Machine-learning estimates, not calculations

compound & functional & work of separation [J/m²] \\
\hline
Fm-3m SrS(100) on Cmce KO(010) & ML-predicted r²SCAN+rVV10 & 0.4 \\